All results below come from a machine-learned surrogate that estimates what the named method would give; none is a calculation or measurement. Some random noise has been added.

Estimated relaxed separation work (lower of the values for leaving the impurity on the film or on the substrate) for a layer of Pd(001) on a substrate of TiN(001) (rock salt structure) with an amount of S equivalent to 0.56 ML sandwiched between them (remark: not checked against measurements) (ML-r2SCAN): 0.8 J/m².
The ML-r2SCAN relaxed separation energy per unit area for Zn(0001) on YF3(010) (β-YF3 structure) with 5.4 atoms/nm² of Mn between them (remark: not checked against measurements) is 0.3 J/m2.
Applied to As occupying one O site with the W interstitial as its nearest neighbour in orthorhombic Si2N2O, ML-HSE06 gives the pairing energy (isolated neutral defects minus neutral pair, positive if bound) as 4.8 eV.
This section concerns the Ni_Ge substitutional defect in the first coordination shell of an interstitial Ta atom in SiGe, ordered as zinc blende (the real alloy is random), whose binding energy (cost of moving the two defects far apart, all species neutral) in ML-HSE06 is 2.4 eV.
This section concerns Pt at an interstitial site and Pt at an interstitial site on neighbouring sites in Ge, whose binding energy (cost of moving the two defects far apart, all species neutral) in ML-HSE06 is about 0.99 eV.
Property: binding energy (neutral pair relative to its separate neutral parts, positive if bound); system: substitutional P on the O site as a nearest neighbour of Ge on the Be sublattice in BeO; ML-HSE06 value: about 6.5 eV.
Entry for the Pt(001)/SrHfO3(001) (orthorhombic perovskite structure) interface after the addition of a sheet density of 9.6e14 O atoms per cm² (remark: this method failed a lab check: a work of adhesion's change between two substrates): ML-r2SCAN+rVV10 work of separation = about 1.0 J/m².
If you need the pair stabilization energy (energy saved by combining two neutral defects into a neutral complex) for Mo at an interstitial site next to the O_Ge substitutional defect in Ge (Fd-3m), ML-HSE06 gives about 2.47 eV.
ML-HSE06 predicts the pairing energy (isolated neutral defects minus neutral pair, positive if bound) for one S atom in an interstitial position as a nearest neighbour of a single Zn atom replacing Si in SiGe, ordered as zinc blende (the real alloy is random) to be 1.2 eV.
As for Nb(110) on TiAl-ended antiperovskite-type Ti3AlN(111) with 6.9 O atoms per square nanometre trapped beneath the film (remark: not checked against measurements), the film-substrate work of separation (including relaxation, with the impurity remaining on the surface where it is more stable) with ML-r2SCAN comes out at 3.0 J/m².
Checked the ML-r2SCAN segregation energy per atom (most stable interface position minus a position inside the semiconductor) for Nb at an interstitial site at the interface of ScGe on SiGe(110) (remark: an idealized interface) and got -1.0 eV.
